ML estimates for real and hypothetical materials:

| compound | symmetry | method | result |
|---|---|---|---|
| Au1 Cu1 Ga8 Ta9 Zr3 | No. 8 | ML-DFT (r2SCAN) | ΘCW 49 K |
| Br4 O2 Pu1 Tl2 | No. 12 | ML-r2SCAN+rVV10 | energy separation to the next valence band of the same spin 0.187 eV |
| As2 La3 Te1 | No. 71 | ML-DFT (r2SCAN) | mass density 6.14 g/cm³ |
| Ge2 Pd1 Pt2 Y1 | No. 164 | ML-DFT (r2SCAN) | real part of the dielectric function at 633 nm -6.0 |
| Nb2Rh2GaF | I-42d | ML-DFT (r2SCAN) | predicted band gap in the presence of spin-orbit coupling 0.02 eV |
| Au6 Ca2 Mg1 | No. 2 | ML-DFT (r2SCAN) | density of states at the Fermi energy 0.317 per eV per atom |
| TiGa2Cu | I4/mmm | ML-DFT (r2SCAN) | reflectivity (450 nm) 50.5 % |
| Ag2 Eu1 F12 La1 Mg2 | No. 2 | ML-DFT (r2SCAN) | rate of change of the band gap with pressure -5 meV/GPa |
| S4 Si1 Sn18 Te15 Th1 | No. 35 | ML-DFT (r2SCAN) | vib. free energy (298 K) -67 meV/atom |
| Br10 C14 Cl4 | No. 2 | ML-r2SCAN + SOC | linear spin-splitting coefficient of the conduction band 0.0000 eV Å |
| YbCuTe2O8 | C2/m | ML-DFT (r2SCAN) | density of states at the Fermi level with spin-orbit coupling 0.518 per eV per atom |
| Br1 Cl1 Ge1 | No. 156 | ML-r2SCAN+rVV10 | predicted Eg^dir 2.98 eV |